Machine-learning estimates, not calculations

{"formula": "baddeleyite-type HfO2", "case": "complex of a Nb_Hf substitution and interstitial fluorine", "xc": "ML-estimated HSE06", "remark": "shallow levels aren't counted", "thermodynamic 0/-1 level above the valence band [eV]": 3.97}